{"formula": "Na2TlNbSe4", "sg": "Fmm2", "xc": "ML-r2SCAN+rVV10", "static dielectric constant κ": 13.5}
{"formula": "orthorhombic SnAlSiAs", "sg": "#31", "xc": "ML-r2SCAN+rVV10", "static dielectric constant κ": 12.7}
{"formula": "monoclinic GdBaCl5", "sg": "#15", "xc": "ML-r2SCAN+rVV10 and HSE06", "static dielectric constant κ": 10.5}
{"formula": "trigonal ZrCs2As2O6", "sg": "#164", "xc": "ML-r2SCAN+U, with HSE06's ε∞", "static dielectric constant κ": 11.5}
{"formula": "rhombohedral AlNa2IO6", "sg": "#146", "xc": "ML-r²SCAN", "static dielectric constant κ": 7.4}
{"formula": "hexagonal Nd2SSeF2", "sg": "#176", "xc": "ML-r²SCAN", "static dielectric constant κ": 15.1}
{"formula": "Ba2Mg2Sb3", "sg": "C2/m", "xc": "ML-r2SCAN and r2SCAN+rVV10", "static dielectric constant κ": 16.3}
{"formula": "monoclinic Cd2Ge7O16", "sg": "#5", "xc": "ML-PBEsol+U", "static dielectric constant κ": 10.7}
{"formula": "monoclinic Mo8InMg22CuN32", "sg": "#8", "xc": "ML-r²SCAN", "static dielectric constant κ": 10.9}
{"formula": "orthorhombic NdOS", "sg": "#64", "xc": "ML-r²SCAN", "static dielectric constant κ": 14.0}
{"formula": "monoclinic nickel sulphate", "sg": "#13", "xc": "ML-r2SCAN+U", "static dielectric constant κ": 6.7}
{"formula": "triclinic CrCoP2O7", "sg": "#2", "xc": "ML-r2SCAN+U and HSE06", "static dielectric constant κ": 7.5}
{"formula": "triclinic Fe2Bi2Sr3BaO12", "sg": "#1", "xc": "ML-r2SCAN and HSE06", "static dielectric constant κ": 25.8}
{"formula": "hexagonal Nb7YO19", "sg": "#188", "xc": "ML-r²SCAN", "static dielectric constant κ": 58.6}
{"formula": "NaAlSiO4", "sg": "P63", "xc": "ML-r²SCAN", "static dielectric constant κ": 5.46}
{"formula": "triclinic sodium europium molybdate", "sg": "#2", "xc": "ML-r2SCAN and HSE06", "static dielectric constant κ": 11.3}
{"formula": "hexagonal AlFeLa3S7", "sg": "#173", "xc": "ML-r2SCAN and HSE06", "static dielectric constant κ": 17.8}
{"formula": "Rb2CuCl4", "sg": "Pnma", "xc": "ML-r2SCAN+rVV10 and HSE06", "static dielectric constant κ": 6.09}
{"formula": "orthorhombic Sc2RbF7", "sg": "#65", "xc": "ML-r²SCAN", "static dielectric constant κ": 9.1}
{"formula": "tetragonal Al2Ti3Y4O15", "sg": "#83", "xc": "ML-r²SCAN", "static dielectric constant κ": 29.4}
{"formula": "K2LaNpTe4", "sg": "P2/m", "xc": "ML-r2SCAN and r2SCAN+rVV10", "static dielectric constant κ": 12.1}
{"formula": "monoclinic W8RhGa7Mn8F48", "sg": "#4", "xc": "ML-r2SCAN+U and HSE06", "static dielectric constant κ": 8.0}
{"formula": "monoclinic BiB2Se6", "sg": "#14", "xc": "ML-r2SCAN+rVV10 and PBEsol+U", "static dielectric constant κ": 16.7}
{"formula": "monoclinic ZrSc2PtO6", "sg": "#8", "xc": "ML-r²SCAN", "static dielectric constant κ": 20.6}
{"formula": "beta-barium orthotitanate", "xc": "ML-r²SCAN", "static dielectric constant κ": 16.2}
{"formula": "trigonal Ti3La2O9", "sg": "#165", "xc": "ML-r²SCAN", "static dielectric constant κ": 128}
{"formula": "orthorhombic CuLu3O5", "sg": "#62", "xc": "ML-r²SCAN", "static dielectric constant κ": 13.1}
{"formula": "tetragonal Ba4GeSe5", "sg": "#79", "xc": "ML-r2SCAN and r2SCAN+rVV10", "static dielectric constant κ": 23.7}
{"formula": "triclinic Hg2Cd2Mg2Se3S3", "sg": "#2", "xc": "ML-r2SCAN and r2SCAN+rVV10", "static dielectric constant κ": 11.5}
{"formula": "trigonal LaBaNaBr6", "sg": "#163", "xc": "ML-r2SCAN and r2SCAN+rVV10", "static dielectric constant κ": 7.0}
{"formula": "orthorhombic Ta2Fr5S4Br9", "sg": "#71", "xc": "ML-r2SCAN and r2SCAN+rVV10", "static dielectric constant κ": 5.91}
{"formula": "monoclinic V2ZrCa3O9", "sg": "#5", "xc": "ML-r2SCAN+U and HSE06", "static dielectric constant κ": 54.5}